Formula & Space group & System & Functional & Remark & Formation energy with Fermi level at valence band top (charge +2) [eV] \\
\hline
K$_3$YBi$_2$S$_6$ & No. 12 & V$_{\mathrm{S}}$ center, at the defect's most favorable μ limit & ML-r2SCAN+rVV10 with HSE06 band edges & further charges may be stable & -1.4 \\
Y$_{10}$Te$_3$Se$_{10}$O$_2$ & No. 164 & V$_{\mathrm{Se}}$ center, at the defect's most favorable μ limit & ML-r2SCAN+rVV10 with HSE06 band edges & further charges may be stable & -0.7 \\
La$_4$Si$_2$O$_7$Se$_3$ & No. 141 & substitutional vanadium impurity at the La site, at the defect's most favorable μ limit & ML-r2SCAN with HSE06 band edges & further charges may be stable & 1.6 \\
Sr$_2$Ti$_3$O$_8$ & No. 12 & N$_{\mathrm{O}}$ center, at the defect's most favorable μ limit & ML-r2SCAN with HSE06 band edges & further charges may be stable & -1.1 \\
YAl$_3$N$_4$ & No. 8 & C$_{\mathrm{N}}$ center, at the defect's most favorable μ limit & ML-r2SCAN with HSE06 band edges & further charges may be stable & -0.8 \\
Ba2ScGaS5 & Cmc21 & Ga on Sc's site, in the growth that favours it most & ML-r2SCAN with HSE06 band edges & further charges may be stable & 0.3 \\
LaZnInSe3 & Pnma & Se vacancy, in the growth that favours it most & ML-r2SCAN+rVV10 with HSE06 band edges & further charges may be stable & 0.6 \\
NpS$_3$ (neptunium trisulfide) & No. 63 & Te$_{\mathrm{S}}$ center, at the defect's most favorable μ limit & ML-r2SCAN+rVV10 with HSE06 band edges & further charges may be stable & 0.4 \\
mercury thiogallate & Cmcm & Sc-for-Hg substitution, in the growth regime where the defect forms most readily & ML-r2SCAN with HSE06 band edges & further charges may be stable & -0.3 \\
SrNH (strontium imide) & No. 62 & Ba$_{\mathrm{Sr}}$ center, at the defect's most favorable μ limit & ML-r2SCAN with HSE06 band edges & further charges may be stable & 0.5 \\
MgZn$_2$Se$_2$S & No. 36 & Li$_{\mathrm{Mg}}$ center, at the defect's most favorable μ limit & ML-r2SCAN+rVV10 with HSE06 band edges & further charges may be stable & 1.1 \\
Zn2Ge2As3P & C2 & Ce on Zn's site, in the growth that favours it most & ML-r2SCAN with HSE06 band edges & further charges may be stable & 2.4 \\
MgIn$_2$SiP$_4$ & No. 7 & V$_{\mathrm{Mg}}$ center, at the defect's most favorable μ limit & ML-r2SCAN+rVV10 with HSE06 band edges & further charges may be stable & 1.5 \\
Cu2BeGeS4 & I-4 & V on Be's site, in the growth that favours it most & ML-r2SCAN with HSE06 band edges & further charges may be stable & 0.4 \\
NbAsO$_4$ & No. 33 & Nb$_{\mathrm{O}}$ center, at the defect's most favorable μ limit & ML-r2SCAN with HSE06 band edges & further charges may be stable & 0.3 \\
Cu$_2$ZnSnSe$_4$ (CZTSe) & No. 82 & V$_{\mathrm{Sn}}$ center, at the defect's most favorable μ limit & ML-r2SCAN with HSE06 band edges & further charges may be stable & 2.4 \\
ordered MgSe$_{0.5}$S$_{0.5}$ & No. 156 & S$_{\mathrm{i}}$ center, at the defect's most favorable μ limit & ML-r2SCAN+rVV10 with HSE06 band edges & further charges may be stable & 0.7 \\
wurtzite-stannite Cu$_2$MgSiSe$_4$ & - & Fe$_{\mathrm{Cu}}$ center, at the defect's most favorable μ limit & ML-r2SCAN with HSE06 band edges & further charges may be stable & 0.6 \\
Tb$_5$Y$_6$B$_9$O$_{30}$ & No. 166 & O$_{\mathrm{i}}$ center, at the defect's most favorable μ limit & ML-r2SCAN with HSE06 band edges & further charges may be stable & 1.7 \\
Y$_2$Mo$_3$O$_{12}$ (yttrium molybdate) & No. 60 & Y$_{\mathrm{Mo}}$ center, at the defect's most favorable μ limit & ML-r2SCAN with HSE06 band edges & further charges may be stable & 1.5 \\
ZnIn$_2$TeSe$_3$ & No. 1 & Co$_{\mathrm{Zn}}$ center, at the defect's most favorable μ limit & ML-r2SCAN+rVV10 with HSE06 band edges & further charges may be stable & 1.0 \\
K$_4$ZnAs$_2$ & No. 166 & Zn$_{\mathrm{As}}$ center, at the defect's most favorable μ limit & ML-r2SCAN+rVV10 with HSE06 band edges & further charges may be stable & 0.7 \\
Ba$_2$Ge & No. 62 & Al$_{\mathrm{Ge}}$ center, at the defect's most favorable μ limit & ML-r2SCAN with HSE06 band edges & further charges may be stable & 0.9 \\
CuScS$_2$ & No. 186 & V$_{\mathrm{Cu}}$ center, at the defect's most favorable μ limit & ML-r2SCAN with HSE06 band edges & further charges may be stable & 1.6 \\